# Learned estimates of DFT results for materials that may not exist

## Pb(111) on C-ended MoC(0001) (tungsten carbide structure)
ML-r²SCAN+rVV10 results
remark: this method failed a lab check
ideal work of separation: 2.3 J m-2

## glassy Ta0.36Hf0.3Zr0.22Ge0.12O2.18
ML-r²SCAN results
remark: a learned potential made the glass
dielectric constant κ (static): 18

## SrCaTi2O6 (Pmc21, no. 26), missing O atom
ML-HSE results
remark: further charges may be stable
(+/0) defect level above the top of the valence band: 4.0 eV

## La4Ge3 (I-43d, no. 220), (310) face
ML-r²SCAN results
surface energy: 1.0 J m-2

## ordered Mg0.5Hg0.5As2 (P3m1, no. 156)
ML-r²SCAN results
ε_inf: 12

## glassy Hf0.71Ti0.13Sn0.12Lu0.04O1.98
ML-r²SCAN+rVV10 results
remark: a learned potential made the glass
mass density (ρ): 8.5 g/cc

## ML PtS2/Td-MoTe2
ML-r²SCAN+rVV10 results
unrelaxed interfacial cleavage energy: 0.3 J m-2

## two-layer TaRuS4
ML-r²SCAN+rVV10 results
remark: this method failed a lab check
W_sep: 0.36 J m-2

## AgMg2AlTe4 (I-42m), Ag on Mg's site
ML-r²SCAN+rVV10 with HSE06 band edges results
remark: further charges may be stable
(0/-) defect level above the top of the valence band: 0.6 eV

## NaLi3IrAu3O12 (Pm-3m, no. 221)
ML-r²SCAN+U results
plasma energy: 1.7 eV

## Rb2CaCl4 (Cmmm), (110) surface
ML-r²SCAN+rVV10 results
ionisation energy: 6.4 eV

## glassy Se0.69In0.24Te0.07
ML-r²SCAN+rVV10 results
remark: a learned potential made the glass
formation energy per atom (E_form): -0.3 eV/atom